Machine-learning estimates, not calculations

{"compound": "tetragonal CuAl2(101)/cubic Ir(100) junction", "method": "surrogate r2SCAN+rVV10", "work of interfacial separation [J m-2]": 5.25}
{"compound": "trigonal NiTe2(0001)/cubic BaO(100) junction", "method": "surrogate r2SCAN+rVV10", "remark": "this method failed a lab check: work of separation", "work of interfacial separation [J m-2]": 0.41}
{"compound": "tetragonal NbTe4(111)/rhombohedral NaBiO3(0001) junction", "method": "surrogate r2SCAN+rVV10", "remark": "this method failed a lab check: work of separation", "work of interfacial separation [J m-2]": 0.31}
{"compound": "tetragonal Ta3B2(110)/rhombohedral ZnTiO3(0001) junction", "method": "surrogate r2SCAN+rVV10", "remark": "this method failed a lab check: work of separation", "work of interfacial separation [J m-2]": 2.31}
{"compound": "hexagonal Zr(10-10)/trigonal MgI2(0001) junction", "method": "surrogate r2SCAN+rVV10", "remark": "this method failed a lab check: work of separation", "work of interfacial separation [J m-2]": 0.55}
{"compound": "vacancy-ordered double perovskite Cs2ZrCl6(111)/monoclinic PbTi3O7(001) junction", "method": "surrogate r2SCAN+rVV10", "work of interfacial separation [J m-2]": 0.53}
{"compound": "orthorhombic PtSi(100)/orthorhombic Y3Ge5(011) junction", "method": "surrogate r2SCAN+rVV10", "work of interfacial separation [J m-2]": 2.4}
{"compound": "cubic CoGa(110)/tetragonal K2MgH4(001) junction", "method": "surrogate r2SCAN+rVV10", "remark": "this method failed a lab check: work of separation", "work of interfacial separation [J m-2]": 0.53}
{"compound": "Al(111) on SiC(10−10) (4H structure)", "method": "surrogate r2SCAN+rVV10", "remark": "this method failed its lab check", "work of separation (WoS) [J m-2]": 2.6}
{"compound": "hexagonal Hf2S(10-10)/orthorhombic InI(001) junction", "method": "surrogate r2SCAN+rVV10", "remark": "this method failed a lab check: work of separation", "work of interfacial separation [J m-2]": 1.16}
{"compound": "orthorhombic Ti6Ge5(010)/orthorhombic PtSi(101) junction", "method": "surrogate r2SCAN+rVV10", "work of interfacial separation [J m-2]": 3.06}
{"compound": "fcc Rh(111)/SiO2(110) (I-42d) junction", "method": "surrogate r2SCAN+rVV10", "remark": "this method failed a lab check: work of separation", "work of interfacial separation [J m-2]": 1.63}
{"compound": "orthorhombic CsPbBr3(010)/β-YSF(10-10) junction", "method": "surrogate r2SCAN+rVV10", "work of interfacial separation [J m-2]": 0.37}
{"compound": "trigonal HfS2(0001)/tetragonal ZrO2(101) junction", "method": "surrogate r2SCAN+rVV10", "work of interfacial separation [J m-2]": 0.43}
{"compound": "tetragonal Sn(110)/hexagonal Ti2InN(0001) junction", "method": "surrogate r2SCAN+rVV10", "work of interfacial separation [J m-2]": 3.24}
{"compound": "Fm-3m Co(100) on Pm-3n Nb3Au(100)", "method": "surrogate r2SCAN+rVV10", "work of interfacial separation [J m-2]": 4.01}
{"compound": "K(110)–BaSO4(100) interface", "method": "surrogate r2SCAN+rVV10", "remark": "this method failed a lab check: a work of adhesion's change between two substrates", "work of separation (WoS) [J m-2]": 0.79}
{"compound": "P41212 Ti5Si4(101) on P-62m Pt2Ge(10-11)", "method": "surrogate r2SCAN+rVV10", "work of interfacial separation [J m-2]": 4.11}
{"compound": "I4/mcm Nb5Si3(100) on Fm-3m Cu(100)", "method": "surrogate r2SCAN+rVV10", "work of interfacial separation [J m-2]": 3.65}
{"compound": "hexagonal NiAs(10-10)/FeB-type ZrGe(001) junction", "method": "surrogate r2SCAN+rVV10", "work of interfacial separation [J m-2]": 1.59}
{"compound": "orthorhombic Cu3Ge(001)/fcc Cu(111) junction", "method": "surrogate r2SCAN+rVV10", "work of interfacial separation [J m-2]": 2.67}
{"compound": "hexagonal Tc(10-11)/orthorhombic SrSi6N8(010) junction", "method": "surrogate r2SCAN+rVV10", "remark": "this method failed a lab check: work of separation", "work of interfacial separation [J m-2]": 2.77}
{"compound": "NaCl-type ThSe(100)/rutile RuO2(110) junction", "method": "surrogate r2SCAN+rVV10", "work of interfacial separation [J m-2]": 4.22}
{"compound": "tetragonal MoO2(001)/L21 Co2MnSn(111) junction", "method": "surrogate r2SCAN+rVV10", "work of interfacial separation [J m-2]": 2.72}
{"compound": "fcc Cu(100)/hexagonal Ti2AlC(0001) junction", "method": "surrogate r2SCAN+rVV10", "work of interfacial separation [J m-2]": 4.33}
{"compound": "cubic Laves phase PrPt2(110)/hexagonal Tc(0001) junction", "method": "surrogate r2SCAN+rVV10", "work of interfacial separation [J m-2]": 3.6}
{"compound": "tetragonal SnO2(100)/orthorhombic InI(001) junction", "method": "surrogate r2SCAN+rVV10", "work of interfacial separation [J m-2]": 0.57}
{"compound": "zinc-blende BeTe(110)/half-Heusler ThNiSn(110) junction", "method": "surrogate r2SCAN+rVV10", "work of interfacial separation [J m-2]": 1.09}
{"compound": "CsCl-type YbIn(111)/cubic ZrO2(111) junction", "method": "surrogate r2SCAN+rVV10", "remark": "this method failed a lab check: work of separation", "work of interfacial separation [J m-2]": 1.11}
{"compound": "orthorhombic IrGe(101)/rhombohedral Sb2Te3(0001) junction", "method": "surrogate r2SCAN+rVV10", "remark": "this method failed a lab check: work of separation", "work of interfacial separation [J m-2]": 1.14}
{"compound": "tetragonal TaP(001)/tetragonal ZrSiS(001) junction", "method": "surrogate r2SCAN+rVV10", "work of interfacial separation [J m-2]": 2.58}
{"compound": "γ′-Cu3Al(100)/hexagonal MoC(11-20) junction", "method": "surrogate r2SCAN+rVV10", "work of interfacial separation [J m-2]": 3.33}